KPrSnTe3 [P3m1, No. 156] (calculated at 300 K) was studied in ML-r²SCAN+rVV10, where its lattice contribution to thermal conductivity in the isotopically pure limit equals 1.1 W m⁻¹ K⁻¹.

single-layer WSSe (S side down)/Ti2CCl2 was studied in ML-r²SCAN+rVV10, where its W_ad (unrelaxed) equals 0.3 J/m^2.

Within ML-r2SCAN, MgZnGeO4 [Imma] is found to have an electron effective mass m* of 0.3 m_0.

Hf2Au on 4H-SiC(000-1) was studied in ML-r²SCAN with HSE06 band edges (remark: this method failed a lab check), where its n-type Schottky barrier height equals 1.1 eV.

Within ML-HSE06 with spin–orbit coupling, the junction between InAs and CdS0.625Se0.375, (001) orientation, at the in-plane lattice constant of InP (remark: this method failed a lab check) is found to have a valence band lineup (InAs measured from CdS0.625Se0.375) of 1.2 eV.

Within ML-r2SCAN, CaZr7Zn8Br42F4 [P-1, No. 2] is found to have a hole effective mass m_h* of 8 m_0.

monolayer h-BN on Pd(111) was studied in ML-r²SCAN+rVV10, where its W_ad (unrelaxed) equals 0.5 J/m^2.

Y2GeTa2O [C2/m, No. 12] was studied in ML-HSE06, where its estimated energy gap equals 0.0 eV.